Rough figures, taken from calculations and perturbed at random.

We consider 1L-PtSe₂ supported on Co (101̄0) (remark: this method failed a lab check: a barrier's change between two contacts, against spectra), for which the approximate r2SCAN+rVV10 with HSE06 band edges Ec − EF at the interface is about 1.37 eV.
At the approximate r2SCAN with HSE06 band edges level, the Ec − EF at the interface for TiCr₂ deposited on ZnSe (110) (remark: this method failed its lab check) is about 0.2 eV.
Note that the approximate r2SCAN with HSE06 band edges Ec − EF at the interface for ErSb on AlGaN2(000-1) (remark: this method failed its lab check; 4f levels left out) is 3.55 eV.
With the approximate r2SCAN+rVV10 with HSE06 band edges functional, the Ec − EF at the interface for cubic TaN (100) on a tetragonal ZrO₂ (001) substrate (remark: this method failed a lab check: a barrier's change between two metals on one substrate) works out to 0.3 eV.
Using approximate r2SCAN+rVV10 with HSE06 band edges, we find that the Ec − EF at the interface for a Rh (001)/tetragonal zirconia-structured HfO₂ (101) stack is 2.93 eV.
Going by approximate r2SCAN+rVV10 with HSE06 band edges, the Ec − EF at the interface for an Ir (111)/Y₂Si₂O₇ (111) stack should be about 3.1 eV.
Applied to TaSi₂ deposited on O-terminated diamond (111) (remark: this method failed its lab check), approximate r2SCAN with HSE06 band edges gives the Ec − EF at the interface as about 2.94 eV.
